A machine-learned model estimated all of the following values to approximate the stated functional; they are not calculations or measurements. Some random noise has been added.

Here the binding energy Eb (neutral pair from neutral constituents, energy released on pairing) for the Ba(Ge)–Ta(Si) complex in zinc-blende Si₀.₅Ge₀.₅ (F-43m, No. 216, an ordered alloy) is given by surrogate HSE06 as about 3.0 eV.
For a substitutional gallium atom at the buried interface of Nb-covered Si (100) (remark: an idealized interface), the interfacial dopant segregation energy expected from surrogate r²SCAN is -0.9 eV.
With surrogate HSE06, the pairing energy (neutral pair from neutral constituents, positive if bound) for Zn replacing B complexed with a Co interstitial in h-BN is about 5.4 eV.
Within surrogate HSE06, the sequential binding energy (energy with which the preformed neutral cluster holds one further neutral interstitial) for diamond cubic Si (Fd-3m) containing the W_i defect attached to a vacancy with four As on neighbouring lattice sites comes to 1.5 eV.
The binding energy E_b for neutral pair from neutral constituents (positive if bound) that surrogate HSE06 assigns to Pt substituting for Al paired with a Zn interstitial defect in alpha-Al₂O₃ (#167) is 1.2 eV.
